About these data: all values are estimated by a machine-learned model of the named method and are neither calculated nor measured. Some random noise has been added.

ML-estimated r2SCAN work of separation for Ag(111) in contact with LaAlO3(10-14) (rhombohedral perovskite structure) across an interface containing 2.5 N atoms per square nanometre (remark: not checked against measurements): 1.1 J/m².
The predicted segregation energy (dopant energy at the best interface site minus that inside the semiconductor) for an interface between Hf and Si(110) containing substitutional Be (remark: an idealized interface), using ML-estimated r2SCAN, is -2.24 eV.
With ML-estimated r2SCAN, the best-site segregation energy (interface minus semiconductor interior) for an interstitial F atom at an interface site in the amorphous Y2O3/SiGe(001) stack (remark: an idealized interface; a learned potential made the glass) is -2.3 eV.
Our ML-estimated HSE06 estimate of the interstitial trapping energy (energy before capture minus energy after, neutral charge states throughout) for a monovacancy with three Mg substituted in its first shell in Ge (Fd-3m) with interstitial Cu attached is 1.9 eV.
